Learned estimates of DFT results (not calculations)

At the ML-r2SCAN meta-GGA level, a Mo₆LiNa₃S₈(101) slab [P-1, no. 2] shows an ionization potential (IP) of 4.18 eV.
At the ML-r2SCAN meta-GGA level, a BeBa₄O₅(10-10) slab [R3, no. 146] shows an ionization potential (IP) of 2.87 eV.
At the ML-r²SCAN+rVV10 level, the (11-20) surface of CdAlAsS [R3m] shows an ionization potential (IP) of 5.83 eV.
At the ML-r2SCAN meta-GGA level, a Sb₄Se₅S(110) slab [P-1, no. 2] shows an ionization potential (IP) of 5.57 eV.
According to ML-r²SCAN+rVV10, the (101) surface of Sr2Bi6O8Te3 [P-4m2] has an ionization potential (IP) of 4.25 eV.
According to ML-r²SCAN+rVV10, a HgAg₄Sc₂HfS₈(010) slab [Imm2, no. 44] has an ionization potential (IP) of 5.85 eV.
At the ML-r²SCAN+rVV10 level, the (001) surface of Ac2TiO4Se [P4/mmm] shows an ionization potential (IP) of 6.27 eV.
At the ML-r²SCAN+rVV10 level, a K₃ICl₂(001) slab [Immm, no. 71] shows an ionization potential (IP) of 5.90 eV.
At the ML-r²SCAN+rVV10 level, the (100) surface of Cu2MnSnTe2Se2 [C2] shows an ionization potential (IP) of 4.97 eV.
At the ML-r²SCAN+rVV10 level, the (010) surface of C14H8N2 [C2/c] shows an ionization potential (IP) of 5.56 eV.
At the ML-r²SCAN+rVV10 level, a C₂₄H₂₀O₄PRe(100) slab [I-4, no. 82] shows an ionization potential (IP) of 5.57 eV.
According to ML-r2SCAN meta-GGA, a Ca₅Ge₂P₆(100) slab [Pbam, no. 55] has an ionization potential (IP) of 3.00 eV.
At the ML-r2SCAN meta-GGA level, a ZnBa₃O₄(10-10) slab [P6₃mc, no. 186] shows an ionization potential (IP) of 2.91 eV.
At the ML-r²SCAN+rVV10 level, the (112) facet of lithium selenoindate (LiInSe₂) [P-4m2, no. 115] shows an ionization potential (IP) of 6.06 eV.
According to ML-r²SCAN+rVV10, a CuNa₂SbSe₄(001) slab [I-42m, no. 121] has an ionization potential (IP) of 4.69 eV.
At the ML-r²SCAN+rVV10 level, the (114) surface of Mg2Cd3TeS4 [I-4m2] shows an ionization potential (IP) of 5.73 eV.
At the ML-r²SCAN+rVV10 level, a LiPSe₇(001) slab [Pnma, no. 62] shows an ionization potential (IP) of 5.65 eV.
At the ML-r²SCAN+rVV10 level, the (101) facet of barium zirconium selenide (BaZrSe₃) [Pnma, no. 62] shows an ionization potential (IP) of 5.29 eV.
According to ML-r2SCAN meta-GGA, the (102) surface of Mg2AsBr [I-42d] has an ionization potential (IP) of 5.08 eV.
According to ML-r²SCAN+rVV10, the (100) surface of K2TeS4 [C2/m] has an ionization potential (IP) of 4.61 eV.
According to ML-r2SCAN meta-GGA, the (010) surface of Ba2Nb2O7 [Cmcm] has an ionization potential (IP) of 7.26 eV.
At the ML-r2SCAN meta-GGA level, a caesium silver iron chloride double perovskite(210) slab shows an ionization potential (IP) of 5.94 eV.
At the ML-r²SCAN+D4 level, a Bi₂Sn₂Se₅(0001) slab [P-3m1, no. 164] shows an ionization potential (IP) of 5.67 eV.
According to ML-r2SCAN meta-GGA, a NbSnRhO₆(110) slab [P4₂nm, no. 102] has an ionization potential (IP) of 6.31 eV.